# ML estimates (not simulated directly)

According to ML-r2SCAN meta-GGA, Si in Co at 400 K has a GB segregation free energy of -0.31 eV.
At the ML-r2SCAN meta-GGA level, Ru with Li in solid solution (500 K) shows a GB segregation free energy of -0.51 eV.